Estimates, from a fitted model

Columns: ML-estimated fundamental gap [eV]; ML-estimated Debye temperature [K]
Co0.3Ga1.7O3 = 3.52 561
AlP0.98Sb0.02 = 2.32 522
P4/nbm Tl3NaSn3Se8 = 1.54 144
B0.8Al0.2As = 1.78 570
Li1.02Mn0.9Fe0.1O2 (No. 59) = 1.84 586
Y3InS6 = 2.25 291
CsLaSe4Sn = 2.21 148
Al4C2.7Ge0.3 = 2.18 755
Ge0.15Te0.2Pb0.85Se0.8 = 0.28 173
Zr0.56Ti0.44S3 = 1.42 315
CdS0.3O0.7 = 1.81 237
Be2Nd2GeO7 = 5.54 527
CoSbTe = 0.26 332
Zn3.76Cd0.24SeS3 = 3.14 311
Ag1.4Na0.6Se = 1.03 174
KAg5(PS4)2 = 2.56 204
Si5N4O4 = 6.48 828
CdTe0.6Se0.4 = 1.38 167
CuBi(AsS3)2 = 1.17 224
Fe0.7Ga1.3S3 = 1.53 289
GaN0.8As0.2 = 1.93 528
NdTiMnCoO6 = 1.35 475
LiMgV0.25Nb0.75O4 = 3.71 578
Cs2HgPdBr4Cl2 = 1.95 129